# Approximate values from a learned model for materials that may not exist (not first-principles results)

ML-r2SCAN+rVV10 gives amorphous Sb13Ge7S80 (remark: a learned potential made the glass) a density ρ of 2.80 g/cc.

ML-r2SCAN meta-GGA gives a neutral Ag vacancy in Ag2BeGeSe4 (I-42m) (Ag-rich) a defect formation enthalpy ΔH$_{f}$ of 0.21 eV.

ML-r2SCAN with hybrid band edges predicts that an a-Nd$_{0.6}$Hf$_{0.4}$O$_{1.7}$ gate dielectric on 1L MoS$_{2}$ (remark: a learned potential made the glass; this method failed a lab check; 4f levels left out) has a band offset CBM(Nd$_{0.6}$Hf$_{0.4}$O$_{1.7}$) − CBM(MoS$_{2}$) of 3.42 eV.

ML-r2SCAN meta-GGA gives RuCo$_{2}$Mn$_{3}$As$_{3}$ (Amm2) a bare plasma frequency ω$_{pl}$ of 2.59 eV.

ML-HSE06 hybrid DFT gives Y$_{2}$Sr$_{4}$Ge$_{9}$C$_{8}$N$_{4}$ (P222$_{1}$) an estimated E$_{g}$ of 0.42 eV.

ML-HSE06+D3 predicts that CoPb$_{15}$Se$_{16}$ (Cm) has an estimated E$_{g}$ of 0.88 eV.

ML-r2SCAN+rVV10 gives a film of NaH(100) (Fm$\bar{3}$m) on CaF$_{2}$(110) (Fm$\bar{3}$m), fit 4 (remark: this method failed a lab check) an ideal work of separation of 0.51 J m⁻².

ML-r2SCAN+rVV10 predicts that Fm-3m TaN(100) on Cmce Bi2TeO6(010) (remark: this method failed a lab check) has an ideal work of separation of 3.42 J m⁻².